Properties predicted by machine learning.

Task: estimate the ML-r2SCAN meta-GGA result for orthorhombic NiRh6RuV in Cmmm, No. 65.
Answer: compression modulus 272 GPa

Task: estimate the ML-r2SCAN meta-GGA result for monoclinic MoTiPdO6 in C2/c, No. 15.
Answer: me* 2.02 m_0

Q: What does ML-DD-RSH-CAM give for Li on Sr's site in Sr4Hf3SnO12 in P-1 (remark: further charges may be stable)?
A: The (0/+) thermodynamic transition level above the valence band edge is 1.47 eV.

Task: estimate the ML-r2SCAN meta-GGA result for amorphous Si53Mg32Sc15 oxide (remark: a learned potential made the glass).
Answer: estimated Eg (with band tails) 4.34 eV

Q: What does ML-HSE06 hybrid DFT give for orthorhombic Zr2PbBaO6 in Imm2, No. 44?
A: The optical permittivity ε_opt is 4.76.

Task: estimate the ML-r²SCAN+rVV10 result for triclinic MoNaSeS in P-1, No. 2.
Answer: hole effective mass 3.19 m_0

Q: What does ML-r²SCAN+rVV10 give for tetragonal TiAlN2(110) [rock salt (100)] on top of orthorhombic Sb2Se3(100), fit 2 (remark: this method failed a lab check)?
A: The work of interfacial separation is 0.78 J m-2.

Task: estimate the ML-r2SCAN meta-GGA result for crystalline Cr3Nb/amorphous HfO2, with 4.5 O/nm² at the interface (remark: a learned potential made the glass).
Answer: work of adhesion Wad for rigid separation 3.05 J m-2

Q: What does ML-r²SCAN+rVV10 give for neutral V_Ge in tetragonal GeF4 in I4/mmm, No. 139 (at the Ge-rich extreme)?
A: The ΔEf is 13.55 eV.

Q: What does ML-r²SCAN+rVV10 give for tetragonal Rb2HgO2(001) on top of cubic Sc2O3(110) (remark: this method failed a lab check)?
A: The work of interfacial separation is 0.70 J m-2.

Q: What does ML-r2SCAN meta-GGA give for a (001)-oriented surface of monoclinic Ag2GeTe2S in Cc, No. 9?
A: The surface energy per unit area is 0.25 J m-2.

Task: estimate the ML-RPBE result for a (170)-oriented surface of orthorhombic Zr6PdN4 in Cmcm, No. 63.
Answer: RPBE adsorption energy of OOH 1.48 eV

Q: What does ML-r2SCAN meta-GGA give for triclinic Zn3Al6UNa5S17 in P-1, No. 2?
A: The average linear thermal expansion coefficient at 300 K is 15.4 10⁻⁶/K.

Q: What does ML-r2SCAN meta-GGA give for Sr2Au3In4Sn in P-4m2?
A: The plasma energy ħω_p is 4.77 eV.

Q: What does ML-HSE06 hybrid DFT give for Gd4SiS3 in I4/mmm?
A: The estimated VBM–CBM gap is 0.00 eV.

Q: What does ML-r²SCAN, quasi-harmonic to first order give for orthorhombic CuCe3Si2 in Pnma, No. 62?
A: The direction-averaged linear expansion coefficient αL(300 K) computed with the r2SCAN functional is 10.6 10⁻⁶/K.

Q: What does ML-r²SCAN+rVV10 with HSE06 band edges give for Se on Cd's site in BeCdSe2 in C2 (in the growth that favours it most) (remark: further charges may be stable)?
A: The formation energy ΔEf with the Fermi level at the center of the bandgap is 1.52 eV.

Task: estimate the ML-r2SCAN meta-GGA result for orthorhombic Ni5SiSe2 in Fmmm, No. 69.
Answer: estimated VBM–CBM gap 0.00 eV

Q: What does ML-HSE06 hybrid DFT give for Ti3Hg2AlB3 in P-3m1?
A: The estimated VBM–CBM gap is 0.00 eV.

Task: estimate the ML-r²SCAN+rVV10 result for amorphous Ta36Zr32Hf17Se15 oxide (remark: a learned potential made the glass).
Answer: Young modulus 100 GPa

Task: estimate the ML-r2SCAN meta-GGA result for tetragonal Bi2Fe2MgLa2CaO12 in I-4, No. 82.
Answer: heat of formation -2.28 eV/atom

Q: What does ML-r²SCAN with hybrid band edges give for amorphous GeO2 on a Ga2AsP substrate (remark: a learned potential made the glass; this method failed a lab check)?
A: The CBO (GeO2 relative to Ga2AsP) is 0.54 eV.

Task: estimate the ML-HSE06 hybrid DFT result for monoclinic Ti5H6MnN2O6 in P21, No. 4.
Answer: estimated VBM–CBM gap 1.90 eV

Q: What does ML-r2SCAN meta-GGA give for P and As on each other's sites in Sc6As5P in C2/m (charge: 0)?
A: The site-exchange energy for two neighboring atoms is 0.00 eV.

Q: What does ML-r²SCAN+rVV10 with HSE06 band edges give for rhombohedral BaSnF6(10-10) deposited on tetragonal BiOF(001)?
A: The VBO (BaSnF6 relative to BiOF) is -3.43 eV.

Q: What does ML-HSE06 hybrid DFT give for monoclinic K5FrI6 in C2/m, No. 12?
A: The estimated VBM–CBM gap is 4.88 eV.

Q: What does ML-r2SCAN meta-GGA give for a (112)-oriented surface of orthorhombic Ga2Ag5Ca in Immm, No. 71?
A: The workfunction is 4.01 eV.

Task: estimate the ML-r2SCAN meta-GGA result for monoclinic Al4Bi3LuO12 in Cc, No. 9.
Answer: shear modulus G 93 GPa

Q: What does ML-r²SCAN+rVV10 give for a (20-1)-oriented surface of monoclinic ordered In0.2Ga0.4Al0.4P in C2, No. 5?
A: The E_vac − E_VBM is 5.69 eV.

Task: estimate the ML-r²SCAN+rVV10 result for Al4SbP3Se16 in P1.
Answer: hole effective mass 2.29 m_0

Q: What does ML-r²SCAN with hybrid band edges give for amorphous Sc0.8Zn0.2O1.4 on a GaN substrate (remark: a learned potential made the glass; this method failed a lab check)?
A: The CBO (Sc0.8Zn0.2O1.4 relative to GaN) is 1.46 eV.

Q: What does ML-r2SCAN meta-GGA give for a (311)-oriented surface of cubic TcRh2H6 in Fm-3m, No. 225?
A: The surface energy per unit area is 0.83 J m-2.